# Values estimated by a neural network for materials that may not exist

titanium pyroarsenate [C2/c, no. 15], vanadium incorporated on the Ti sublattice, at the allowed chemical potentials that minimize its formation energy
functional: ML-r²SCAN with HSE06 band edges
remark: further charges may be stable
defect formation enthalpy with the Fermi energy at midgap: 0.28 eV

Bi2Y4O9 [Pbam, no. 55], point defect v(Y), at the allowed chemical potentials that minimize its formation energy
functional: ML-r²SCAN with HSE06 band edges
remark: further charges may be stable
defect formation enthalpy with the Fermi energy at midgap: 2.38 eV

SrAg2GeS4 [I222, no. 23], point defect Ca(Ag), at the allowed chemical potentials that minimize its formation energy
functional: ML-r²SCAN with HSE06 band edges
remark: further charges may be stable
defect formation enthalpy with the Fermi energy at midgap: 1.42 eV

Ca2ZrTiSi2O10 [P-1, no. 2], point defect Cr(Si), at the allowed chemical potentials that minimize its formation energy
functional: ML-r²SCAN with HSE06 band edges
remark: further charges may be stable
defect formation enthalpy with the Fermi energy at midgap: 0.70 eV

PuNpSe4O12 [P21/c, no. 14], point defect Ga(Np)
functional: an ML model of the study of a defect (r²SCAN, against HSE06's band edges, with one trapped carrier's self-interaction removed)
remark: further charges may be stable
E_form (mid-gap Fermi level, growth conditions favoring the defect): 1.84 eV

silver zinc phosphate [P21/c, no. 14], point defect Ni(Zn), at the allowed chemical potentials that minimize its formation energy
functional: ML-r²SCAN with HSE06 band edges
remark: further charges may be stable
defect formation enthalpy with the Fermi energy at midgap: 0.61 eV

Mg2BrCl3 [R-3m, no. 166], point defect Cu(i), at the allowed chemical potentials that minimize its formation energy
functional: ML-r²SCAN+rVV10 with HSE06 band edges
remark: further charges may be stable
defect formation enthalpy with the Fermi energy at midgap: 1.84 eV

MgCaSe2 [I-42d, no. 122], point defect P(Se), at the allowed chemical potentials that minimize its formation energy
functional: ML-r²SCAN with HSE06 band edges
remark: further charges may be stable
defect formation enthalpy with the Fermi energy at midgap: 1.40 eV